Predictions of a model fitted to DFT (not first-principles results)

Cu2CdGeTe4 (I-42m), As on Te's site
functional: ML-HSE06 hybrid DFT
remark: further charges may be stable
transition level above valence band (0/-1): 0.0 eV

ScCr₃O₉ (Cc), O-site vacancy (V_{O})
functional: ML-r2SCAN with HSE06 band edges
remark: further charges may be stable
transition level above valence band (0/-1): 1.9 eV

Rb₂PdF₆ (Fm3̄m), H at an interstitial site (Hᵢ)
functional: ML-HSE06 hybrid DFT
remark: further charges may be stable
transition level above valence band (0/-1): 3.8 eV

ZnIn2TeSe3 (P1), Li on Zn's site
functional: ML-HSE06 hybrid DFT
remark: further charges may be stable
transition level above valence band (0/-1): 0.1 eV

ReO3-type ScF₃, Cu at an interstitial site (Cuᵢ)
functional: ML-HSE06 hybrid DFT
remark: further charges may be stable
transition level above valence band (0/-1): 7.6 eV

BaTaF₇ (P2₁/m), S atom occupying a F lattice site (S_{F})
functional: ML-HSE06 hybrid DFT
remark: further charges may be stable
transition level above valence band (0/-1): 4.9 eV

LiScNiSi (F4̄3m), Si-site vacancy (V_{Si})
functional: ML-r2SCAN with HSE06 band edges
remark: further charges may be stable
transition level above valence band (0/-1): 0.4 eV

TiSnO₄ (F4̄3m), O-site vacancy (V_{O})
functional: ML-HSE06 hybrid DFT
remark: further charges may be stable
transition level above valence band (0/-1): 4.8 eV

Mg₈O₇(O₂) (R3̄m), K atom occupying an O lattice site (K_{O})
functional: ML-HSE06 hybrid DFT
remark: further charges may be stable
transition level above valence band (0/-1): 3.9 eV

Ba₃ZrSi₂O₉ (P2₁/c), K atom occupying a Ba lattice site (K_{Ba})
functional: ML-HSE06 hybrid DFT
remark: further charges may be stable
transition level above valence band (0/-1): 0.7 eV

Na₄TiVSbO₉ (C2/c), Na-on-Sb antisite defect (Na_{Sb})
functional: ML-r2SCAN with HSE06 band edges
remark: further charges may be stable
transition level above valence band (0/-1): 1.3 eV

InSe (R3m), Se vacancy
functional: ML-r2SCAN+rVV10 with HSE06 band edges
remark: further charges may be stable
transition level above valence band (0/-1): 1.1 eV